Neutral V_Y in Y2RhSe [Cmcm, no. 63] (Y-rich regime) was studied in ML-r2SCAN, where its ΔE_f equals 2.80 eV.
Within ML-r2SCAN+rVV10 with HSE06 band edges, Im-3m W(110) on P63/mmc MoSe2(0001) (remark: this method failed a lab check) is found to have an n-type SBH of 0.63 eV.